Output of a DFT surrogate (not first-principles results).

formula  functional  remark  Young's modulus [GPa]
amorphous Al41H59 at 2.090 g/cm³  ML-r2SCAN+rVV10  a learned potential made the glass  102
amorphous Y58Al42 oxynitride with 19% N  ML-r2SCAN+rVV10  a learned potential made the glass  121
amorphous indium zinc silicon oxide (In$_{0.44}$Zn$_{0.31}$Si$_{0.25}$O$_{1.47}$)  ML-r2SCAN+rVV10  a learned potential made the glass  93
amorphous Ba-Sr (49 at.% Sr, balance Ba)  ML-r²SCAN  a learned potential made the glass; the modulus is about 15% above a fully relaxed glass's  16.2
amorphous Si57Ti36Al7 oxide  ML-r2SCAN+rVV10  a learned potential made the glass  70
amorphous Te-Ag-Si (24 at.% Ag and 3 at.% Si, balance Te)  ML-r2SCAN+rVV10  a learned potential made the glass  29.7
amorphous Ni-Zr-Ta-W (23 at.% Zr, 19 at.% Ta and 13 at.% W, balance Ni)  ML-r²SCAN  a learned potential made the glass; the modulus is about 15% above a fully relaxed glass's  120
amorphous zirconium niobium tantalum oxide (Zr$_{0.56}$Nb$_{0.29}$Ta$_{0.15}$O$_{2.22}$)  ML-r2SCAN+rVV10  a learned potential made the glass  112
amorphous tantalum aluminum silicon oxide (Ta$_{0.55}$Al$_{0.24}$Si$_{0.21}$O$_{2.155}$)  ML-r2SCAN+rVV10  a learned potential made the glass  85
amorphous Ge-S-Te (22 at.% S and 18 at.% Te, balance Ge)  ML-r2SCAN+rVV10  a learned potential made the glass  42.5
amorphous Si$_{26.2}$B$_{8.3}$Ge$_{5.2}$O$_{30.1}$N$_{30.1}$  ML-r2SCAN+rVV10  a learned potential made the glass  131
amorphous Te-Ag-S (39 at.% Ag and 5 at.% S, balance Te)  ML-r2SCAN+rVV10  a learned potential made the glass  34.0
amorphous (Hf$_{0.55}$Ge$_{0.45}$)O$_{2}$  ML-r2SCAN+rVV10  a learned potential made the glass  105
amorphous Si73Ti27 oxide  ML-r2SCAN+rVV10  a learned potential made the glass  63
amorphous lead titanium hafnium oxide (Pb$_{0.5}$Ti$_{0.3}$Hf$_{0.2}$O$_{1.5}$)  ML-r2SCAN+rVV10  a learned potential made the glass  56
amorphous Fe-B-Si (27 at.% B and 11 at.% Si, balance Fe)  ML-r²SCAN  a learned potential made the glass; the modulus is about 15% above a fully relaxed glass's  200